About these data: all values are estimated by a machine-learned model of the named method and are neither calculated nor measured. Some random noise has been added.

The table lists the ML-predicted HSE06 neutral binding energy (referenced to the two isolated neutral defects, positive if pairing is favoured) for a single In atom replacing Ge immediately neighbouring Ga at a site normally held by Si in SiGe, ordered as zinc blende (the real alloy is random) as 0.23 eV.
The ML-predicted HSE06 functional places the defect-defect binding energy for a defect pair in bulk 2H-WSe2 with Nb at a site normally held by W next to Mg substituting for W (remark: all defects neutral) at 0.26 eV.
Note on the Au(111)/Ti-ended aluminium diboride-type TiB2(0001) interface after the addition of S at an areal density of 12.6 nm^-2 (remark: this method has passed no lab check, and failed one on pairs that react): relaxed separation energy per unit area with ML-predicted r2SCAN+rVV10 is 1.1 J/m².
The value we adopt for the ML-predicted HSE06 sequential binding energy (energy with which the preformed neutral cluster holds one further neutral interstitial) of a single Ta interstitial bound to a dopant-vacancy complex of composition S4V in silicon is about 0.9 eV.
This section concerns an extra B atom between lattice sites adjacent to the As-on-O substitution in TiO2 (I41/amd), whose pair dissociation energy (energy needed to split the neutral pair into isolated neutral defects) in ML-predicted HSE06 is 1.8 eV.
Next is one C atom in place of a host Si atom as a nearest neighbour of interstitial Fe in SiGe, ordered as zinc blende (the real alloy is random), where ML-predicted HSE06 puts the pairing energy (isolated neutral defects minus neutral pair, positive if bound) at 0.3 eV.
The binding energy (energy released when two neutral defects form a neutral pair) for SiGe (F-43m) containing the Al_Ge substitutional defect and Al at a site normally held by Ge as nearest neighbours, according to ML-predicted HSE06, is 0.1 eV.
For the binding energy (energy released when two neutral defects form a neutral pair) for one Se atom in place of a host C atom immediately neighbouring the N_i defect in C, the ML-predicted HSE06 value is about 3.2 eV.
For the neutral-pair binding energy for a single N atom replacing Se paired with a single Nb adatom at nearest-neighbour distance in monolayer WSe2, the ML-predicted HSE06 value is about 2.2 eV.
For reference, the ML-predicted HSE06 capture energy (drop in energy on adding one neutral interstitial to the neutral cluster) for the complex formed when an extra Pd atom between lattice sites joins the dopant-decorated vacancy Al2V in Si (Fd-3m) is about 3.3 eV.
Checked the ML-predicted HSE06 neutral-pair binding energy for one Hf atom in an interstitial position paired with Cl occupying one Ge site at nearest-neighbour distance in germanium and got 2.34 eV.
What does ML-predicted r2SCAN give for the dopant segregation energy (best interface site relative to the semiconductor interior, negative if the interface is preferred) of an interstitial Ru atom in the interfacial region of Pd (fcc)/Si(001) (remark: an idealized interface)? about -2.1 eV.
In this work, the relaxed separation work (lower of the values for leaving the impurity on the film or on the substrate) for the W(110)/rhombohedral perovskite-type LaAlO3(10-14) interface after the addition of 6.2 Cl atoms per square nanometre (remark: not checked against measurements) at the ML-predicted r2SCAN level is 0.0 J/m².
The entry for SiGe (F-43m) with the W_i defect sitting right next to Zn on the Si sublattice records the ML-predicted HSE06 binding energy (separated minus paired, all defects neutral) as about 2.0 eV.
Evaluating the binding energy (cost of moving the two defects far apart, all species neutral) for an extra Au atom between lattice sites next to one C atom in an interstitial position in silicon with ML-predicted HSE06 gives about 0.94 eV.
For a system consisting of a layer of Ce(001) on a substrate of Zr-ended aluminium diboride-type ZrB2(0001) with O at an areal density of 12.5 nm^-2 sandwiched between them (remark: this method has passed no lab check, and failed one on pairs that react), the ML-predicted r2SCAN+rVV10 relaxed film-substrate work of separation is 3.0 J/m².
If ML-predicted HSE06 is used for Hf at a site normally held by C and Ag at an interstitial site side by side in C (Fd-3m), the resulting binding energy (separated minus paired, all defects neutral) is 2.4 eV.
